Estimated by a model fitted to DFT

At the ML-estimated HSE level, diffusion of interstitial K in zinc-blende InP (1+ charge state) shows a migration barrier of 1.16 eV.
At the surrogate r²SCAN level, diffusion of interstitial N in zinc-blende GaP (1+ charge state) shows a migration barrier of 1.4 eV.
At the ML-estimated r²SCAN level, H migration by the interstitial mechanism in SnO2 [P42/mnm] (rutile, charge -1) shows a migration barrier of 0.67 eV.
According to ML-r²SCAN, diffusion of interstitial Cr in bixbyite In$_2$O$_3$ (2+ charge state) has a migration barrier of 1.23 eV.
According to ML-r²SCAN, diffusion of interstitial B in cuprite Cu$_2$O (1- charge state) has a migration barrier of 1.15 eV.
According to surrogate r²SCAN, diffusion of interstitial Hf in wurtzite BeO (4+ charge state) has a migration barrier of 3.03 eV.
According to surrogate HSE, diffusion of interstitial Ga in zinc-blende ZnTe (1- charge state) has a migration barrier of 0.95 eV.
At the ML-estimated HSE level, Ag migration by the interstitial mechanism in C [Fd-3m] (diamond-cubic, charge +1) shows a migration barrier of 2.33 eV.
At the surrogate r²SCAN level, Al-vacancy-assisted migration of Al-site Cu in fcc Al shows a migration barrier of 0.8 eV.
At the surrogate r²SCAN level, N-vacancy-assisted migration of N-site Ru in rock-salt TiN shows a migration barrier of 4.37 eV.
According to surrogate r²SCAN, Ru migration by the interstitial mechanism in LiTaO3 [R3c] (rhombohedral, charge 0) has a migration barrier of 1.34 eV.
At the surrogate HSE level, Zn-vacancy-assisted migration of Zn-site W in zinc-blende ZnS (1- charge state) shows a migration barrier of 1.98 eV.